- Na2Al(SO4)2·2H2O in P21/c, (10-2) surface, from the bulk band edges: ML-hybrid DFT (HSE06) ionisation energy 8.18 eV
- TlAgTe in Pnma, #62, Cl(Te) defect, in the growth environment that most promotes this defect: ML-r²SCAN+rVV10 with HSE06 band edges (remark: further charges may be stable) formation energy (EF = Eg/2) 0.92 eV